To the reader: each result here is what a machine-learned model estimates the named functional would give, not a calculation or measurement. Some random noise has been added.

Our estimated r2SCAN meta-GGA estimate of the impurity-modified work of separation for the interface between Cr (110) and Pd2Si (11-21) (Fe2P structure) containing H impurities at 1.3e15 cm⁻² (remark: not checked against measurements) is about 1.81 J/m2.
The estimated r²SCAN+rVV10 work of separation (relaxed separated slabs minus the joined interface, per unit area, with the impurity on its preferred side) for Sn (100) on W-ended W2B (001) (CuAl2 structure) with H at a coverage of 1.25 ML between them (remark: this method has passed no lab check, and failed one on pairs that react) is about 1.08 J/m2.
Using estimated r²SCAN+rVV10, we find that the work of separation after relaxation for CuPd (110) on VN (001) (rock salt structure) with 11.9 Cl atoms per square nanometre trapped beneath the film (remark: this method has passed no lab check, and failed one on pairs that react) is 1.4 J/m2.
In the case of a layer of Cu3Au (111) on a substrate of MgO (001) (rock salt structure) with a sheet density of 9.8e14 Ti atoms per cm² sandwiched between them (remark: this method failed a lab check: a work of adhesion's change between two substrates), the interfacial work of separation (both surfaces relaxed, impurity retained by the one that binds it more strongly) from estimated r²SCAN+rVV10 is 2.2 J/m2.
With the estimated r²SCAN+rVV10 functional, the interfacial work of separation (both surfaces relaxed, impurity retained by the one that binds it more strongly) for Ag (001) on Ti2N (101) (anti-rutile structure) with a sheet density of 5.9e14 B atoms per cm² trapped beneath the film (remark: this method has passed no lab check, and failed one on pairs that react) works out to about 2.55 J/m2.
For the relaxed work of separation (impurity left on the energetically preferred surface) of an overlayer of W (110) on SrMoO3 (110) (cubic perovskite structure) with 9.0 Si atoms per square nanometre at the buried interface (remark: this method has passed no lab check, and failed one on pairs that react), estimated r²SCAN+rVV10 yields 2.19 J/m2.
The estimated r2SCAN meta-GGA value of the interfacial work of separation (both surfaces relaxed, impurity retained by the one that binds it more strongly) for Cu (111) in contact with HfO2 (-111) (baddeleyite structure) across an interface containing 8.0 atoms/nm² of C (remark: not checked against measurements) is about 0.6 J/m2.
System: an interface holding Cl at 0.90 monolayer coverage between Ag (001) and In2O3 (0001) (corundum structure) (remark: not checked against measurements); functional: estimated r2SCAN meta-GGA; relaxed separation energy per unit area: 0.0 J/m2.
The relaxed adhesion energy (work per area to split the interface, minimized over which surface keeps the impurity) that estimated r2SCAN meta-GGA assigns to a film of Ir (001) on Ga2O3 (11-20) (corundum structure) with 13.0 atoms of B per square nanometre at the interface (remark: not checked against measurements) is 1.9 J/m2.
According to estimated r²SCAN+rVV10, the interfacial work of separation (both surfaces relaxed, impurity retained by the one that binds it more strongly) for the CuAu (101)/Zr-ended ZrB2 (0001) (aluminium diboride structure) interface with 2.6e14 atoms/cm² of F (remark: this method has passed no lab check, and failed one on pairs that react) equals 2.6 J/m2.
In the case of the interface between Ba (110) and Zr-ended ZrB2 (0001) (aluminium diboride structure) containing 9.6e14 F atoms per square centimetre (remark: this method has passed no lab check, and failed one on pairs that react), the work of separation after relaxation from estimated r²SCAN+rVV10 is 1.03 J/m2.
Estimated r2SCAN meta-GGA relaxed work of separation (cost per unit area of detaching the film, with the impurity on the more favourable face) for Au (001) bonded to Ga2O3 (010) (β-gallia structure) with a sheet density of 8.0e14 Al atoms per cm² in between (remark: not checked against measurements): about 2.34 J/m2.
